# Surrogate-model predictions for known or invented materials (not simulated directly)

When a-As12Sb5Te74Se9 (at.%) is calculated with ML-r2SCAN+D3 (remark: a learned potential made the glass), the per-atom formation energy is 0.10 eV atom⁻¹.
We ran ML-r2SCAN meta-GGA on a-La2O3–SiO2–MgO (30.7 mol% La2O3, 52.3 mol% SiO2, 17 mol% MgO) (remark: a learned potential made the glass) and found that its per-atom formation energy is -3.36 eV atom⁻¹.
We ran ML-r2SCAN+D3 on a-Si36As64 (at.%) (remark: a learned potential made the glass) and found that its per-atom formation energy is -0.20 eV atom⁻¹.
When a-TiO2–Ta2O5–SiO2 (83.9 mol% TiO2, 7.5 mol% Ta2O5, 8.6 mol% SiO2) is calculated with ML-r2SCAN meta-GGA (remark: a learned potential made the glass), the per-atom formation energy is -2.76 eV atom⁻¹.
We ran ML-r2SCAN+D3 on a-Ga17Ge33Se50 (at.%) (remark: a learned potential made the glass) and found that its per-atom formation energy is -0.26 eV atom⁻¹.
We ran ML-r2SCAN meta-GGA on a-Sc2O3–SiO2–Y2O3 (43.8 mol% Sc2O3, 54 mol% SiO2, 2.2 mol% Y2O3) (remark: a learned potential made the glass) and found that its per-atom formation energy is -3.38 eV atom⁻¹.
When a-Ge0.58Al0.22Lu0.2O1.42N0.25 is calculated with ML-r2SCAN meta-GGA (remark: a learned potential made the glass), the per-atom formation energy is -2.28 eV atom⁻¹.
We ran ML-r2SCAN meta-GGA on a-SiO2–Al2O3–MgO (53.7 mol% SiO2, 22 mol% Al2O3, 24.4 mol% MgO) (remark: a learned potential made the glass) and found that its per-atom formation energy is -2.99 eV atom⁻¹.
When amorphous Si61Al39 oxynitride with 40% N is calculated with ML-r2SCAN meta-GGA (remark: a learned potential made the glass), the per-atom formation energy is -2.16 eV atom⁻¹.
We ran ML-r2SCAN+D3 on amorphous Ge15As6S50Se29 (remark: a learned potential made the glass) and found that its per-atom formation energy is -0.08 eV atom⁻¹.
We ran ML-r2SCAN meta-GGA on amorphous Si77La23 oxide (remark: a learned potential made the glass) and found that its per-atom formation energy is -3.10 eV atom⁻¹.
We ran ML-r2SCAN meta-GGA on amorphous Al52La41Si7 oxide (remark: a learned potential made the glass) and found that its per-atom formation energy is -3.38 eV atom⁻¹.
When a-As42Sb17Se41 (at.%) is calculated with ML-r2SCAN+D3 (remark: a learned potential made the glass), the per-atom formation energy is -0.01 eV atom⁻¹.
We ran ML-r2SCAN meta-GGA on a-Ta2O5–Al2O3–SiO2 (55.9 mol% Ta2O5, 24.3 mol% Al2O3, 19.8 mol% SiO2) (remark: a learned potential made the glass) and found that its per-atom formation energy is -2.97 eV atom⁻¹.
When amorphous As33Te43Se24 is calculated with ML-r2SCAN+D3 (remark: a learned potential made the glass), the per-atom formation energy is 0.07 eV atom⁻¹.
We ran ML-r2SCAN meta-GGA on amorphous Si64Ta31Al5 oxide (remark: a learned potential made the glass) and found that its per-atom formation energy is -2.93 eV atom⁻¹.
We ran ML-r2SCAN+D3 on a-Ge16Te76S8 (at.%) (remark: a learned potential made the glass) and found that its per-atom formation energy is 0.06 eV atom⁻¹.
When a-Si0.65La0.19Ta0.16O1.01N0.65 is calculated with ML-r2SCAN meta-GGA (remark: a learned potential made the glass), the per-atom formation energy is -2.28 eV atom⁻¹.
When amorphous Sb84Ti10Mg6 oxynitride with 39% N is calculated with ML-r2SCAN meta-GGA (remark: a learned potential made the glass), the per-atom formation energy is -1.22 eV atom⁻¹.
When amorphous Sb96Sr4 oxide is calculated with ML-r2SCAN meta-GGA (remark: a learned potential made the glass), the per-atom formation energy is -1.80 eV atom⁻¹.
When amorphous As94Sc6 oxynitride with 9% N is calculated with ML-r2SCAN meta-GGA (remark: a learned potential made the glass), the per-atom formation energy is -1.76 eV atom⁻¹.
When amorphous Ga49Ge10Te34Se7 is calculated with ML-r2SCAN+D3 (remark: a learned potential made the glass), the per-atom formation energy is -0.30 eV atom⁻¹.
We ran ML-r2SCAN+D3 on a-Ga39Te22Se6S33 (at.%) (remark: a learned potential made the glass) and found that its per-atom formation energy is -0.50 eV atom⁻¹.
We ran ML-r2SCAN meta-GGA on a-Y0.67Si0.33O0.83N0.56 (remark: a learned potential made the glass) and found that its per-atom formation energy is -2.68 eV atom⁻¹.